Machine-learning estimates, not calculations

Te on the N site beside C at a N site in orthorhombic Si2N2O was studied in ML-estimated HSE06, where its charge-neutral pair binding energy equals 3.7 eV.
An extra Be atom between lattice sites next to a vacancy left by a missing Ge atom in germanium was studied in ML-HSE06, where its complex binding energy, v_Ge(-1) + Be_i(0) → v_Ge–Be_i(-1) equals 2.55 eV.
Within surrogate HSE06, an extra F atom between lattice sites next to interstitial Ni in monoclinic HfO2 is found to have a complex binding energy for total charge +1 of 0.86 eV.
Ta on Ga's site next to interstitial vanadium (V, which isn't a vacancy) in β-Ga2O3 (C2/m) was studied in surrogate HSE06, where its pairing energy (Ta_Ga⁺¹ + vanadium_i⁺¹ → (Ta_Ga–vanadium_i)⁺², energy cost of separating the pair) equals -0.1 eV.
Within surrogate HSE06, a substitutional Al dopant complexed with interstitial vanadium in Si-I is found to have a binding energy (Fermi energy at mid-gap, positive if bound) of 1.03 eV.
Within ML-estimated HSE06, a nearest-neighbor pair of Mo in place of one Zr atom and La in place of one Zr atom in monoclinic ZrO2 (P21/c) is found to have a binding energy (positive if they attract) (La_Zr(-1) + Mo_Zr(+2) → La_Zr–Mo_Zr(+1)) of 0.62 eV.
The Zr-on-Sr substitution as a nearest neighbour of Al at a site normally held by Sr in antiferrodistortive SrTiO3 was studied in estimated HSE06, where its reaction energy gain for Al_Sr(+1) + Zr_Sr(+2) → Al_Sr–Zr_Sr(+3) equals 0.12 eV.
Interstitial Co next to interstitial Li in cubic CaF2 was studied in ML-estimated HSE06, where its complex binding energy for total charge 0 equals 1.03 eV.
Within ML-estimated HSE06, the Y_Si-V_N complex in beta-Si3N4 (P63/m) is found to have a binding energy evaluated at mid-gap of 2.68 eV.
Al on B's site next to interstitial C in zinc-blende BAs was studied in ML-predicted HSE06, where its binding energy evaluated at mid-gap equals 0.25 eV.
Within surrogate HSE06, Si substituting for C immediately neighbouring substitutional Pd on the Si site in 4H-SiC is found to have a stabilization energy of the pair in Pd_Si(0) + Si_C(+1) → Pd_Si–Si_C(+1) of 1.9 eV.
A single Cr interstitial with Ba occupying one W site as its nearest neighbour in 2H-WS2 (P63/mmc) was studied in ML-HSE06, where its binding energy in the neutral charge state equals 2.82 eV.
Within surrogate HSE06, iron in place of one indium atom paired with a nickel atom at an interstitial site in bixbyite In2O3 (Ia-3) is found to have a binding energy associated with Fe_In(-1) + Ni_i(+1) → Fe_In–Ni_i(0) of 1.05 eV.
Within ML-estimated HSE06, the Ga_S-N_S complex in zinc-blende ZnS is found to have a binding energy for all-neutral constituents of 1.82 eV.
Substitutional As on the Ga site adjacent to a single La atom replacing Ga in wurtzite GaN (P63mc) was studied in ML-estimated HSE06, where its binding energy (positive if they attract) (Fermi level at the conduction band's bottom) equals 0.47 eV.
Within ML-estimated HSE06, indium replacing an aluminum atom paired with manganese at an aluminum site in 2H-AlN is found to have a binding energy for E_F pinned at the valence band's top of 0.02 eV.
La on Al's site next to Nb on Al's site in theta-Al2O3 was studied in ML-predicted HSE06, where its binding energy (positive if they attract) (La_Al(0) + Nb_Al(-1) → La_Al–Nb_Al(-1)) equals 0.43 eV.
Within ML-HSE06, Be on Ga's site next to Fe on Ga's site in zinc-blende GaAs is found to have an equilibrium binding energy at the valence band's top of 0.13 eV.
The first-neighbour pair formed by Si substituting for Ga and the Hf_Ga substitutional defect in zinc-blende GaP was studied in ML-predicted HSE06, where its stabilization energy of the pair in Hf_Ga(+1) + Si_Ga(+1) + 2 e⁻ → Hf_Ga–Si_Ga(0) equals -0.21 eV.
Within ML-estimated HSE06, a complex of Ba occupying one Hf site and B on the Hf sublattice at nearest-neighbour separation in hafnon (HfSiO4) is found to have a binding energy associated with B_Hf(+1) + Ba_Hf(0) → B_Hf–Ba_Hf(+1) of 2.09 eV.
Within ML-HSE06, a complex of P substituting for O and the C-on-Si substitution at nearest-neighbour separation in α-quartz SiO2 is found to have a Fermi-level-dependent binding energy at mid-gap of 2.15 eV.
The Ni_i defect adjacent to substitutional N on the O site in anatase TiO2 was studied in estimated HSE06, where its binding energy, neutral complex from neutral partners equals 1.95 eV.
A vacancy on the O sublattice with F at an interstitial site as its nearest neighbour in HfZrO4 (Pc) (an ordered alloy) was studied in ML-estimated HSE06, where its binding energy (positive if they attract) (Fermi level at the conduction band's bottom) equals 0.55 eV.
Within surrogate HSE06, the Ga_Ge-Sn_Ge complex in SiGe, ordered as zinc blende (the real alloy is random) is found to have a complex binding energy with E_F at mid-gap of 0 eV.
Ca replacing a Zn atom next to P on the O site in B4 ZnO was studied in estimated HSE06, where its binding energy of the pair in charge state +5 equals 1.25 eV.
Within ML-HSE06, the 1NN complex of one Si atom in place of a host La atom with the H_i defect in hexagonal La2O3 is found to have a neutral-state association energy of 4.11 eV.
Within ML-estimated HSE06, K on Al's site next to Si on Al's site in zinc-blende AlAs (F-43m) is found to have a binding energy with pair and constituents neutral of 1.98 eV.
Within estimated HSE06, the Nb_Sn-O_i pair in rutile SnO2 is found to have a binding energy for Nb_Sn(+1) + O_i(-2) → Nb_Sn–O_i(-1) of 1.63 eV.
The Sb_Ge substitutional defect directly beside substitutional B on the Ge site in rutile GeO2 was studied in estimated HSE06, where its complex binding energy, B_Ge(0) + Sb_Ge(+1) → B_Ge–Sb_Ge(+1) equals 0.3 eV.
Within ML-predicted HSE06, Sc on the Ga site next to Ti substituting for In in In0.5Ga0.5As, with In and Ga in alternate (001) planes (the real alloy is mostly random) is found to have a binding energy when E_F lies at the conduction band's bottom of 0.04 eV.
Within ML-predicted HSE06, Re on In's site next to Sc on In's site in crystalline InGaZnO4, with Ga and Zn ordered in rows is found to have a binding energy (positive if they attract) (Re_In(+3) + Sc_In(0) → Re_In–Sc_In(+3)) of 0.15 eV.
Sn on the Sc sublattice directly beside Ga on the Sc sublattice in bixbyite Sc2O3 was studied in estimated HSE06, where its pair binding energy for a Fermi level at mid-gap equals 0.1 eV.